Estimates for ideal, clean interfaces

When P42/mnm TiO2(101) on P212121 Ag2GeO3(010) is calculated with ML-r²SCAN+rVV10, the work of separation W_sep is 1.6 J m⁻².
We ran ML-r²SCAN+rVV10 on hexagonal YGa2 (0001)/hexagonal Mo2GaC (0001) and found that its work of separation W_sep is 3.7 J m⁻².